# A fitted model's guesses (not simulated directly)

Ba2NiTeO6 in I4/m
functional: ML-r2SCAN+U
density: 6.85 g/cm³